Surrogate-model predictions

- Ca(111) on a ZnO(10−10) substrate: surrogate r2SCAN+rVV10 (remark: this method failed a lab check: a work of adhesion's change between two substrates) work of separation 1.77 J/m²
- YP(100) (Fm-3m)/TiS2(0001) (P-3m1): surrogate r2SCAN+rVV10 (remark: this method failed a lab check: work of separation) work of separation 0.7 J/m²
- P63mc Ru7B3(0001) on P-3m1 MgBr2(0001): surrogate r2SCAN+rVV10 (remark: this method failed a lab check: work of separation) work of separation 0.66 J/m²
- LuIr2(100) (Fd-3m)/Si(100) (Fd-3m): surrogate r2SCAN+rVV10 (remark: this method failed a lab check: work of separation) work of separation 4.92 J/m²
- Ni(110) (Fm-3m)/TmMg(100) (Pm-3m): surrogate r2SCAN+rVV10 work of separation 3.88 J/m²
- PbClF(001) (P4/nmm)/CaTe(100) (Fm-3m): surrogate r2SCAN+rVV10 work of separation 0.26 J/m²
- Pbcn FeAl3Si2(001) on Im-3m Cs(100): surrogate r2SCAN+rVV10 work of separation 1.13 J/m²
- BN(110) (F-43m)/CsGeI3(11-20) (R3m): surrogate r2SCAN+rVV10 work of separation 0.22 J/m²
- TaNi3(100) (Pmmn)/Cr2O3(0001) (R-3c): surrogate r2SCAN+rVV10 (remark: this method failed a lab check: work of separation) work of separation 2.73 J/m²
- Rh(001) on a Ru-terminated RuSi(111) substrate: surrogate r2SCAN+rVV10 (remark: this method has passed no lab check, and failed one on pairs that react) work of separation 4.11 J/m²
- RbLuO2(0001) (R-3m)/CaF2(111) (Fm-3m): surrogate r2SCAN+rVV10 work of separation 0.23 J/m²
- Li(100) (Im-3m)/Si(111) (Fd-3m): surrogate r2SCAN+rVV10 (remark: this method failed a lab check: work of separation) work of separation 2.46 J/m²